ML-r²SCAN gives Sr$_{2}$Mn$_{2}$Rh$_{4}$BeSbAs$_{4}$ [I4/mmm] a B$_{0}$ of 84 GPa.
ML-r2SCAN+rVV10 predicts that SiGe3Te2S12 [R-3m] has a predicted energy gap of 0.86 eV.
ML-r²SCAN gives a hafnium diboride/germanium (110) Schottky junction an energy per unit interface area of 1.88 J m-2.
ML-r²SCAN gives the (100) NiAlSi surface [F$\bar{4}$3m] an E$_{vac}$ − E$_{F}$ of 4.33 eV.
ML-r²SCAN predicts that samarium scandate [P$\bar{1}$] has a shear modulus of elasticity of 64 GPa.
ML-HSE predicts that C$_{10}$H$_{8}$Hg$_{2}$N$_{6}$S$_{4}$ [I4/mmm] has a predicted energy gap of 3.32 eV.
ML-r2SCAN+rVV10 gives non-crystalline Zn$_{0.3}$Ga$_{0.26}$Sn$_{0.25}$Al$_{0.19}$O$_{x}$ (remark: a learned potential made the glass) a Young's modulus (Y) of 119 GPa.
ML-r²SCAN predicts that Cs$_{5}$TcRhO$_{6}$ [Pmma] has a ΔE$_{f}$ of -1.52 eV/atom.
ML-r2SCAN+rVV10 gives a ScPt$_{3}$ (111) [Pm$\bar{3}$m]/SrGa$_{4}$O$_{7}$ (110) [C2/c] stack (remark: this method failed a lab check) a work of separation per unit area of 2.01 J m-2.
ML-r²SCAN predicts that a stack with a mixed oxide of barium (50%) and uranium (50%) between amorphous SiO$_{2}$ and amorphous HfO$_{2}$ (remark: a learned potential made the glass; this method failed a lab check; the HfO2 is largely crystalline) has a change in threshold voltage of -0.599 V.
ML-r2SCANh gives orthorhombic Na2USe4 [Pbam, No. 55] a ΔE$_{f}$ of -1.35 eV/atom.
ML-r2SCAN with HSE06 band edges gives MoIr on CdS(0001) (remark: this method failed a lab check) an n-type Schottky barrier of 0.00 eV.